Estimates for ideal, clean interfaces

1. film of Co2AlSi2(0001) on TiO2(110) [P42/mnm]: ML-predicted r²SCAN+rVV10 (remark: this method failed a lab check: work of separation) work of interfacial separation 1.03 J m-2
2. film of Cs2O(0001) on ferroelectric orthorhombic ZrO2(100): ML-predicted r²SCAN+rVV10 work of interfacial separation 0.48 J m-2
3. film of tetragonal HfO2(100) on tetragonal ZrO2(001): ML-predicted r²SCAN+rVV10 work of interfacial separation 2.3 J m-2
4. film of TiSb2(110) on Si(110): ML-predicted r²SCAN+rVV10 (remark: this method failed a lab check: work of separation) work of interfacial separation 1.98 J m-2
5. Tl(0001)/calcite-structured CaCO3(10−14) interface: ML-predicted r²SCAN+rVV10 (remark: this method failed a lab check: a work of adhesion's change between two substrates) work of separation (WoS) 0.4 J m-2
6. film of LaGa2(0001) on V(110): ML-predicted r²SCAN+rVV10 work of interfacial separation 3.69 J m-2
7. film of NbIr(101) on Ta5Si3(101): ML-predicted r²SCAN+rVV10 work of interfacial separation 4.75 J m-2
8. film of Y5Si3(10-10) on LiGa(110): ML-predicted r²SCAN+rVV10 work of interfacial separation 1.86 J m-2
9. film of Ti(0001) on AlF3(01-12): ML-predicted r²SCAN+rVV10 (remark: this method failed a lab check: work of separation) work of interfacial separation 1.29 J m-2
10. film of TiSi2(010) [Cmcm] on K2MgH4(001): ML-predicted r²SCAN+rVV10 (remark: this method failed a lab check: work of separation) work of interfacial separation 0.63 J m-2
11. Im-3m V(110) on P-6m2 LiPd(10-11): ML-predicted r²SCAN+rVV10 work of interfacial separation 3.25 J m-2
12. film of BaZrO3(110) on cubic HfO2(110): ML-predicted r²SCAN+rVV10 work of interfacial separation 2.46 J m-2
13. film of SrSnO3(010) on Si3Ge(112) [diamond structure (110)]: ML-predicted r²SCAN+rVV10 work of interfacial separation 1.99 J m-2
14. Pnma PdSi(011) on F-43m AlP(100): ML-predicted r²SCAN+rVV10 (remark: this method failed a lab check: work of separation) work of interfacial separation 1.87 J m-2
15. Pm-3m YbHg(100) on Fm-3m NaCl(100): ML-predicted r²SCAN+rVV10 (remark: this method failed a lab check: work of separation) work of interfacial separation 0.37 J m-2
16. film of Pd(110) on LaRhO3(100): ML-predicted r²SCAN+rVV10 (remark: this method failed a lab check: work of separation) work of interfacial separation 2.29 J m-2
17. film of NiSi(011) on La2O2S(01-11): ML-predicted r²SCAN+rVV10 (remark: this method failed a lab check: work of separation) work of interfacial separation 1.49 J m-2
18. film of Ho(10-10) on Co2B(211): ML-predicted r²SCAN+rVV10 work of interfacial separation 3.95 J m-2
19. film of Sr2NBr(10-14) on AlF3(11-20): ML-predicted r²SCAN+rVV10 work of interfacial separation 0.67 J m-2
20. film of hexagonal Co(10-11) on CdSnAs2(110): ML-predicted r²SCAN+rVV10 (remark: this method failed a lab check: work of separation) work of interfacial separation 2.13 J m-2
21. Pt3Sn(111)/rutile-structured RuO2(100) interface: ML-predicted r²SCAN+rVV10 (remark: this method has passed no lab check, and failed one on pairs that react) work of separation (WoS) 1.46 J m-2
22. film of MgB2(10-10) on trigonal SiO2(10-11): ML-predicted r²SCAN+rVV10 (remark: this method failed a lab check: work of separation) work of interfacial separation 2.53 J m-2
23. Ti(0001)/fluorite-structured BaF2(111) interface: ML-predicted r²SCAN+rVV10 (remark: this method failed a lab check: a work of adhesion's change between two substrates) work of separation (WoS) 0.97 J m-2
24. film of RbSmO2(10-11) on TlInTe2(110): ML-predicted r²SCAN+rVV10 work of interfacial separation 0.8 J m-2